Neural-network predictions for materials that may not exist.

Within ML-r²SCAN, a-Fe–Ti–P (83 at.% Fe, 8 at.% Ti and 9 at.% P) (remark: a learned potential made the glass) is found to have a density of 7.1 g/cm³.
Within ML-r²SCAN, an amorphous SiO2/HfO2 gate stack with 75% Y–25% Be oxide dipole layer (remark: a learned potential made the glass; this method failed a lab check; the HfO2 is largely crystalline) is found to have a threshold shift of -0.30 V.
Zn2InAlS5 (space group P31m) was studied in ML-r²SCAN and r²SCAN+rVV10, where its electronic permittivity equals 5.6.
Within an ML model of the study of adsorption in HSE06+D4 (starting from r²SCAN's structures), the (312) surface of LiNb3TlAu2C8 (space group I4/mmm) is found to have an adsorption energy of H by HSE06+D4 of -0.7 eV.
Ca7Cr4O16(PO4)2 (space group P3m1) was studied in ML-r²SCAN+U, where its shear modulus equals 27 GPa.
Within ML-r²SCAN+rVV10, Cu3Au(111) on a rock salt-type ZrN(001) substrate (remark: this method failed a lab check) is found to have a work of separation of 2.4 J/m².
Within ML-r²SCAN with hybrid band edges, a film of a-Ca0.8Sc0.2O1.1 on Si (remark: a learned potential made the glass; this method failed a lab check) is found to have an electron barrier of 1.3 eV.
Within ML-r²SCAN, Ca2Ni3Pt (space group Pma2) is found to have a plasma frequency of 3.2 eV.
ScGa/CdS(10-10) was studied in ML-r²SCAN, where its interface energy equals -1.4 J/m².
A neutral Pt vacancy in Pt3In (space group Pmmn) (platinum-rich environment) was studied in ML-r²SCAN, where its defect formation energy equals 0.4 eV.
CaMgGa (space group P-3m1) was studied in ML-r²SCAN, where its plasma frequency equals 3.8 eV.
Within ML-HSE06, K3Ce2TcO6 (space group C222_1) is found to have a predicted band gap of 2.2 eV.
a film of MgO(100) on tetragonal MoO2(100) was studied in ML-r²SCAN+rVV10 (remark: this method failed a lab check), where its work of separation equals 0.6 J/m².
Within ML-r²SCAN+rVV10, HgWSe2 (space group P-6m2) is found to have a predicted band gap of 0.6 eV.
Within ML-r²SCAN, non-crystalline Pb–Si–C (23 at.% Pb, 29 at.% Si and 48 at.% C, mass density 2.333 g cm⁻³) (remark: a learned potential made the glass) is found to have a static dielectric constant of 16.
The (01-18) surface of Zr4CN3 (space group R-3m) was studied in an ML model of the study of adsorption in HSE06 (starting from r²SCAN's structures), where its adsorption energy of H by HSE06 equals -0.2 eV.